Output of a DFT surrogate for possibly hypothetical materials:

ML-DFT (r2SCAN) predicts that orthorhombic Sc2PtSi(011) surface (space group Amm2) has a vacuum work function of 3.54 eV.
ML-r²SCAN+rVV10 predicts that the (001) surface of La2NiS (space group C2/m) has a vacuum work function of 2.84 eV.
ML-DFT (r2SCAN) predicts that orthorhombic ZrPdGa2(110) surface (space group Cmcm) has a vacuum work function of 4.20 eV.
ML-DFT (r2SCAN) predicts that orthorhombic Sr2NiRuIn4(013) surface (space group Amm2) has a vacuum work function of 3.45 eV.
ML-DFT (r2SCAN) predicts that hexagonal Ti2Fe3Ni(11-22) surface (space group P6_3/mmc) has a vacuum work function of 4.08 eV.
ML-DFT (r2SCAN) predicts that the (10-10) surface of V2Zn3P9Ir4 (space group P63/mmc) has a vacuum work function of 4.91 eV.
ML-DFT (r2SCAN) gives cubic Sr2AgAl(211) surface (space group Fm-3m) a vacuum work function of 2.62 eV.
ML-DFT (r2SCAN) predicts that monoclinic La2MoN3(001) surface (space group C2/m) has a vacuum work function of 2.06 eV.
ML-DFT (r2SCAN) predicts that monoclinic PrCoMn2(100) surface (space group P2_1/m) has a vacuum work function of 2.71 eV.
ML-DFT (r2SCAN) predicts that cubic TbOsGa3(110) surface (space group Pm-3m) has a vacuum work function of 4.00 eV.
ML-DFT (r2SCAN) predicts that the (101) surface of La5Ag3 (space group I4/mcm) has a vacuum work function of 2.90 eV.
ML-DFT (r2SCAN) gives the (0001) surface of Mg2IrHf (space group P63/mmc) a vacuum work function of 3.03 eV.
ML-DFT (r2SCAN) gives tetragonal YVNi4(112) surface (space group P4/mmm) a vacuum work function of 3.83 eV.
ML-DFT (r2SCAN) predicts that cubic Sc7NS7(111) surface (space group F-43m) has a vacuum work function of 3.94 eV.
ML-DFT (r2SCAN) predicts that tetragonal LiRhZnSi(100) surface (space group I4mm) has a vacuum work function of 3.85 eV.
ML-r²SCAN+rVV10 predicts that the (001) surface of Ni2SiTe4 (space group I4/mmm) has a vacuum work function of 4.72 eV.